Estimated by a model fitted to DFT

{"compound": "GaN", "system": "interstitial F atoms with charge +1, wurtzite", "method": "ML-HSE06", "migration energy [eV]": 2.16}
{"compound": "ZrO2", "space_group": "P42/nmc", "system": "silicon migration by the vacancy mechanism, tetragonal, on Zr's site, paired with a vacancy of Zr, charge -4", "method": "ML-predicted r2SCAN", "energy barrier for diffusion (excluding formation) [eV]": 3.2}
{"compound": "ZnS", "system": "Zn-site Ti with an adjacent Zn vacancy carrying total charge 0, zinc-blende", "method": "ML-predicted r2SCAN", "hopping barrier for long-range diffusion [eV]": 1.5}
{"compound": "SiC", "system": "Sc on the Si site paired with a Si vacancy in charge state +1, 4H", "method": "estimated r2SCAN", "long-range migration barrier [eV]": 5.61}
{"compound": "silicon", "system": "diffusing Au interstitials, q = -1", "method": "ML-HSE06", "activation energy for migration [eV]": 0.65}
{"compound": "Y2O3", "space_group": "Ia-3", "system": "S substituting O and migrating via a O vacancy carrying total charge 0, bixbyite", "method": "ML-estimated r2SCAN", "energy barrier for diffusion (excluding formation) [eV]": 2.66}
{"compound": "Sc2O3", "space_group": "Ia-3", "system": "Te on interstitial sites [+2], bixbyite", "method": "estimated r2SCAN", "migration energy [eV]": 1.75}
{"compound": "HfZrO4", "space_group": "Pc", "system": "Re migration by the interstitial mechanism, ordered ferroelectric, charge +2", "method": "ML-r2SCAN", "migration barrier [eV]": 2.53}